B<sub>4</sub>Co<sub>2</sub>Sc (#71) / ML-PBEsol / modulus of rigidity: 183 GPa